Machine-learning estimates, not calculations

ML-estimated r2SCAN+rVV10 gives an Y2C(10-14)/Na(111) stack a work per unit area to separate the interface into two free surfaces of 0.69 J m⁻². ML-estimated r2SCAN+rVV10 predicts that a Ni3Ge(110)/β-W(110) stack has a work per unit area to separate the interface into two free surfaces of 5.73 J m⁻². ML-estimated r2SCAN+rVV10 predicts that Nb(110) on a La2SiO5(100) substrate (remark: this method failed a lab check: a work of adhesion's change between two substrates) has a reversible work per unit area to separate the interface into two free surfaces of 1.48 J m⁻². ML-estimated r2SCAN+rVV10 predicts that Cr(110) on a SrMoO3(110) substrate (remark: this method has passed no lab check, and failed one on pairs that react) has a reversible work per unit area to separate the interface into two free surfaces of 2.84 J m⁻².